These calculated values have been blurred a little, so none is exact

beta-Ga₂O₃ (C2/m), S–vacancy defect pair (SO–VGa); approximate HSE06 (remark: S_O–v_Ga can rearrange into a lower defect; v_Ga can rearrange into a lower defect); pair binding energy (neutral pair from neutral constituents, positive if bound) 4.09 eV
HfZrO₄ (Pc), C–Y defect pair (CO–YHf), an ordered alloy; approximate HSE06; pair binding energy ((C_O-Y_Hf)²⁻ formed from C_O⁻ + Y_Hf⁻, positive if bound) -0.18 eV
monoclinic HfO₂, Ca–Li defect pair (Ca_Hf–Liᵢ); approximate HSE06 (remark: the host may rearrange around Ca_Hf–Li_i(+1); the host may rearrange around Ca_Hf(0)); pair binding energy ((Ca_Hf-Liᵢ)⁺ formed from Ca_Hf⁰ + Liᵢ⁺, positive if bound) 0.33 eV
alpha-Al2O3 (R-3c), Ca on Al's site next to Ge on Al's site; approximate HSE06; pair binding energy ((Ca_Al-Ge_Al)²⁻ formed from Ca_Al⁻ + Ge_Al⁻, positive if bound) -0.65 eV
alpha-quartz SiO2 (P3221), Sn on Si's site next to interstitial K; approximate HSE06 (remark: the host may rearrange around Sn_Si–K_i(0)); pair binding energy (neutral pair from neutral constituents, positive if bound) 3.26 eV
InP, Mg–H defect pair (Mg_In–Hᵢ); approximate HSE06; pair binding energy (neutral pair from neutral constituents, positive if bound) 1.65 eV
3C-SiC, P–H defect pair (P_Si–Hᵢ); approximate HSE06; pair binding energy (E_F = E_v + E_g/2, positive if bound) -0.38 eV
C (Fd-3m), Be on C's site next to interstitial C; approximate HSE06 (remark: Be_C–C_i(0) has rearranged away from the named sites); pair binding energy ((Be_C-Cᵢ)⁰ formed from Be_C⁻ + Cᵢ⁺, positive if bound) 5.6 eV
Si, F–F defect pair (Fᵢ–Fᵢ); approximate HSE06; pair binding energy ((Fᵢ-Fᵢ)²⁺ formed from Fᵢ⁺ + Fᵢ⁺, positive if bound) -0.03 eV
BN (F-43m), C on B's site next to S on N's site; approximate HSE06 (remark: C_B–S_N can rearrange into a lower defect); pair binding energy ((C_B-S_N)²⁺ formed from C_B⁺ + S_N⁺, positive if bound) -0.68 eV
GaN, In–P defect pair (InGa–PN); approximate HSE06; pair binding energy (neutral pair from neutral constituents, positive if bound) 0.3 eV
wurtzite AlN (P63mc), Ca on Al's site next to Ca on Al's site; approximate HSE06; pair binding energy (neutral pair from neutral constituents, positive if bound) 0.59 eV